the ZnS0.1875Se0.3125Te0.5/InP0.875As0.125 heterojunction, (001) orientation, at the in-plane lattice constant of GaAs was studied in ML-HSE06 with spin–orbit coupling (remark: this method failed a lab check), where its E_v(ZnS0.1875Se0.3125Te0.5) - E_v(InAs0.125P0.875) equals 0.0 eV.
Within ML-HSE06 with spin–orbit coupling, ZnO/In0.375Ga0.625N on GaN(0001) (remark: this method failed a lab check) is found to have an E_v(ZnO) - E_v(In0.375Ga0.625N) of -0.3 eV.
Within ML-HSE06 with spin–orbit coupling, the Ga0.3125Al0.6875N/Al0.875In0.125N heterojunction, (0001) orientation, at the in-plane lattice constant of InN (remark: this method failed a lab check) is found to have an E_v(Al0.6875Ga0.3125N) - E_v(In0.125Al0.875N) of 0.1 eV.
the In0.4375Ga0.5625As0.0625P0.9375/GaP heterojunction, (110) orientation, at the in-plane lattice constant of In0.0625Al0.9375P was studied in ML-HSE06 with spin–orbit coupling (remark: this method failed a lab check), where its E_v(In0.4375Ga0.5625As0.0625P0.9375) - E_v(GaP) equals 0.2 eV.
the InP/GaSb0.4375As0.5625 heterojunction, (001) orientation, at the in-plane lattice constant of GaAs0.4375Sb0.5625 was studied in ML-HSE06 with spin–orbit coupling (remark: this method failed a lab check), where its E_v(InP) - E_v(GaAs0.5625Sb0.4375) equals -0.8 eV.
the AlAs/In0.0625Al0.375Ga0.5625As0.1875P0.8125 heterojunction, (001) orientation, at the in-plane lattice constant of Si0.6875Ge0.3125 was studied in ML-HSE06 with spin–orbit coupling (remark: this method failed a lab check), where its E_v(AlAs) - E_v(In0.0625Al0.375Ga0.5625As0.1875P0.8125) equals 0.1 eV.
Within ML-HSE06 with spin–orbit coupling, MgSe/AlAs0.6875Sb0.3125 on GaSb(001) (remark: this method failed a lab check) is found to have an E_v(MgSe) - E_v(AlAs0.6875Sb0.3125) of -1.9 eV.
Within ML-HSE06 with spin–orbit coupling, MgS/MgS0.3125Se0.4375Te0.25 on InP(001) (remark: this method failed a lab check) is found to have an E_v(MgS) - E_v(MgS0.3125Se0.4375Te0.25) of -1.3 eV.